| Formula | Symmetry | Functional | −ε_1/ε_2 at 633 nm |
|---|---|---|---|
| Ag₁₅Al₄Sn | P4/mmm | ML-DFT (r2SCAN) | 2.03 |
| EuCrIn5 | P21 | ML-DFT (r2SCAN) | 0.37 |
| Mo3Si5B | Cmcm | ML-DFT (r2SCAN) | 0.03 |
| YNi₅Ga₂ | Immm | ML-DFT (r2SCAN) | 0.50 |